At the ML model of a learned potential level, In2O3-Y2O3 glass (molar ratio 76:24) shows a density of 4.89 g/cm³. According to ML-HSE06 + spin-orbit coupling, In0.5625Al0.4375As0.875Sb0.125/In0.125Al0.375Ga0.5Sb on a (001) GaSb substrate (remark: this method failed a lab check) has a CBO (In0.125Al0.375Ga0.5Sb relative to In0.5625Al0.4375As0.875Sb0.125) of 0.73 eV. According to ML-DFT-HSE06, an aluminum-on-magnesium substitution in ordered Mg0.75Zn0.25Se (P-43m) (remark: further charges may be stable) has a donor level (+/0) above Ev of 3.24 eV. At the ML-PBEsol+U, on the structure from r²SCAN level, NbBi6SbO16 (P21/m) shows a high-frequency dielectric constant ε∞ of 6.63.